ML estimates (not first-principles results):

compound & symmetry & method & remark & result \\
\hline
ZnO(101̄0)–Zr₂Ni interface & - & ML-r²SCAN with HSE06 band edges & this method failed a lab check & n-type barrier height -0.25 eV \\
ordered TiGe₁.₅Si₀.₅ & R3̄m & ML-DFT-r2SCAN & - & predicted band gap 0.00 eV \\
MgGeSe₂ & Pmn2₁ & ML-r²SCAN and r²SCAN+rVV10 & - & optical dielectric constant 9.7 \\
BeF₂(101̄1)/rhombohedral LaAlO₃(011̄2) interface, coincidence cell 3 & - & ML-r²SCAN+rVV10 & this method failed a lab check & work of separation (WoS) 1.72 J/m2 \\